Machine-learning estimates, not calculations

{"compound": "Pm-3m MgPd(111) on an Immm Ti3B4(001) substrate", "method": "estimated r²SCAN+rVV10", "ideal work of separation [J/m2]": 3.04}
{"compound": "Li(110) in contact with Na2O(110)", "method": "estimated r²SCAN+rVV10", "remark": "this method failed a lab check: a work of adhesion's change between two substrates", "ideal work of separation [J/m2]": 1.04}